Surrogate-model predictions

[surrogate HSE06] zinc blende AsGa, complex formed by a Ga vacancy and the Cr interstitial (V_Ga–Crᵢ): pairing energy for V_Ga′′′ + Crᵢ• ⇌ (V_Ga–Crᵢ)′′ (> 0 is attractive) = 1.78 eV
[ML-estimated HSE06] monoclinic HfO₂ in P2₁/c, monoclinic, complex formed by an O-on-Hf antisite defect and an Y dopant on a Hf site (O_Hf–Y_Hf): pairing energy for Fermi level in the middle of the gap (> 0 is attractive) = 0.58 eV
[ML-predicted HSE06] beta-N₄Si₃, complex formed by a Br dopant on a N site and a Ga dopant on a Si site (Br_N–Ga_Si): pairing energy for Br_N•• + Ga_Si′ ⇌ (Br_N–Ga_Si)• (> 0 is attractive) = 1.74 eV
[ML-r2SCAN] SiC in F-43m, Hf migration by the vacancy mechanism, 3C, on C's site, paired with a vacancy of C, charge 0: migration barrier = 5.49 eV